Note: every value here is a machine-learned estimate of the named method's result; none was calculated or measured. Some random noise has been added.

Question: For CuAu(101) deposited over S at 6.2 atoms per nm² on ZrO2(001) (tetragonal zirconia structure) (remark: this method failed a lab check: a work of adhesion's change between two substrates), what is the relaxed work of separation (impurity left on the energetically preferred surface) in estimated r2SCAN+rVV10? Answer: 0.7 J/m2.
When In(101) bonded to Ta-ended ε-Fe2N-type Ta2N(0001) with H at 7.5 atoms per nm² in between (remark: this method has passed no lab check, and failed one on pairs that react) is treated with estimated r2SCAN+rVV10, the relaxed film-substrate work of separation is 2.09 J/m2.
The work of separation that estimated r2SCAN+rVV10 assigns to Cr(110) on fluorite-type ThO2(110) with 3.0e14 atoms/cm² of Si trapped beneath the film (remark: this method failed a lab check: a work of adhesion's change between two substrates) is 2.1 J/m2.
For a system consisting of rock salt-type NaCl(001) coated with Ta(110), with 9.0 atoms of Al per square nanometre at the boundary (remark: this method failed a lab check: a work of adhesion's change between two substrates), the estimated r2SCAN+rVV10 work of separation after relaxation is 0.3 J/m².
Estimated relaxed work of separation (cost per unit area of detaching the film, with the impurity on the more favourable face) for the interface between Re(0001) and VB(111) (CrB structure) containing an amount of H equivalent to 2/3 ML (remark: not checked against measurements) (estimated r2SCAN): 3.2 J/m2.
In this work, the impurity-modified work of separation for the Au(111)/KCl(001) (rock salt structure) interface with C at 11.1 atoms per nm² (remark: not checked against measurements) at the estimated r2SCAN level is 0.16 J/m2.
Checked the estimated r2SCAN+rVV10 work of separation after relaxation for the Au(111)/rock salt-type NbC(110) boundary decorated with N at a coverage of 0.77 ML (remark: this method has passed no lab check, and failed one on pairs that react) and got 0.5 J/m2.
The estimated r2SCAN+rVV10 prediction for the separation energy per unit area (after relaxation, impurity kept on the side that minimizes the energy) of Pd(111) deposited over 1.2e15 atoms/cm² of S on X2 oxyorthosilicate-type Y2SiO5(001) (remark: this method failed a lab check: a work of adhesion's change between two substrates) is 0.7 J/m².
Estimated r2SCAN | an interface holding 10.5 atoms/nm² of F between Ta(110) and ZrN(001) (rock salt structure) (remark: not checked against measurements) | work of separation after relaxation | 1.1 J/m2
Using estimated r2SCAN+rVV10, we find that the work of separation after relaxation for CuAu(101)/Ti-ended aluminium diboride-type TiB2(0001) with H impurities at 1.1e15 cm⁻² between film and substrate (remark: this method has passed no lab check, and failed one on pairs that react) is about 2.0 J/m².
As for the In(101)/CrB-type VB(111) stack with 13.7 atoms/nm² of B between the layers (remark: not checked against measurements), the relaxed work of separation (cost per unit area of detaching the film, with the impurity on the more favourable face) with estimated r2SCAN comes out at 0.8 J/m2.
Checked the estimated r2SCAN+rVV10 relaxed work of separation (impurity left on the energetically preferred surface) for an interface holding S at an areal density of 10.3 nm^-2 between Sb(0001) and FeB-type TiSi(210) (remark: this method has passed no lab check, and failed one on pairs that react) and got 0.4 J/m².
For the relaxed separation work (lower of the values for leaving the impurity on the film or on the substrate) for Pd(001) on MgO(110) (rock salt structure) with 4.0e14 atoms/cm² of Ti where the two meet (remark: this method failed a lab check: a work of adhesion's change between two substrates), the estimated r2SCAN+rVV10 value is 2.6 J/m².
